# Surrogate-model predictions for possibly hypothetical materials (not first-principles results)

Crystal	Symmetry	Case	Theory	Remark	Result
O5ScTi	P4/n	(001) facet	ML-r2SCAN meta-GGA	-	E_vac − E_VBM 7.3 eV
BCl2KO3Zn2	R32	point defect F_{Cl}	ML-HSE06 hybrid DFT	further charges may be stable	(+1/0) defect level above the top of the valence band 1.6 eV